Predictions of a model fitted to DFT for materials that may not exist (not calculations)

With ML-r2SCAN meta-GGA, we obtain for the (114) surface of Zr2Sn (I4/mmm) an electron work function of 3.87 eV.

With ML-r2SCAN meta-GGA, we obtain for the (0001) Sr₃Ca₂P₃ surface (P6₃/mcm) an electron work function of 2.28 eV.

With ML-r2SCAN meta-GGA, we obtain for the (311) Ru₂TaIn surface (Fm-3m) an electron work function of 3.93 eV.

With ML-r2SCAN meta-GGA, we obtain for the (001) Sr₂AlSnRh₂ surface (C2/m) an electron work function of 2.43 eV.

Calculations on the (101) Sc₂Hf₄C₇ surface (I4/mmm) with ML-r2SCAN meta-GGA yield an electron work function of 3.57 eV.

Calculations on the (10-11) SeGaO₂ surface (P6₃/mmc) with ML-r2SCAN+rVV10 yield an electron work function of 5.41 eV.

With ML-r2SCAN+D4, we obtain for the (131) CrAu₅ surface (Cmmm) an electron work function of 4.98 eV.

Calculations on the (001) Tc₆Ag₂B₈I₃ surface (P-1) with ML-r2SCAN meta-GGA yield an electron work function of 4.90 eV.

With ML-r2SCAN meta-GGA, we obtain for the (211) Sr₂HfGe₂ surface (P4/mbm) an electron work function of 2.96 eV.

Calculations on the (111) LaZr₆Si₃B₄N₈ surface (P4/mmm) with ML-r2SCAN+rVV10 yield an electron work function of 3.21 eV.

With ML-r2SCAN meta-GGA, we obtain for the (101) LaCu₂Zn₂ surface (I4/mmm) an electron work function of 2.95 eV.

Calculations on the (01-12) Y₂V₅Mg₄N₃ surface (R-3m) with ML-r2SCAN meta-GGA yield an electron work function of 3.40 eV.

Calculations on the (0001) Lu₃Ga surface (P6₃/mmc) with ML-r2SCAN meta-GGA yield an electron work function of 3.64 eV.

Calculations on the (110) Co₂Ni₅Pt surface (Pbam) with ML-r2SCAN meta-GGA yield an electron work function of 4.64 eV.

With ML-r2SCAN meta-GGA, we obtain for the (100) surface of MgNiZn11 (C2/m) an electron work function of 4.27 eV.

Calculations on the (101) HfTa₂Si surface (P4₂/n) with ML-r2SCAN+rVV10 yield an electron work function of 4.04 eV.